Surrogate-model predictions

Calculations on the Cu_Hf substitutional defect paired with Si at a site normally held by Hf at nearest-neighbour distance in monoclinic HfO2 with surrogate HSE06 yield an energy lowering upon pairing, Cu_Hf(-1) + Si_Hf(0) → Cu_Hf–Si_Hf(-1) of 1.05 eV.

With estimated HSE06, we obtain for Ni at an interstitial site in the first coordination shell of the Co_i defect in diamond cubic Si (space group Fd-3m) a pair binding energy at total charge 0 of 0.18 eV.

With ML-HSE06, we obtain for B at a Ge site beside substitutional As on the O sublattice in rutile GeO2 (remark: shallow levels aren't counted) a transition level below conduction band (+4/+2) of 2.48 eV.

Calculations on Al on Si's site next to Sn on C's site in 4H-SiC with ML-estimated HSE06 yield a defect-pair binding energy for Al_Si(0) + Sn_C(+2) → Al_Si–Sn_C(+2) of 1.4 eV.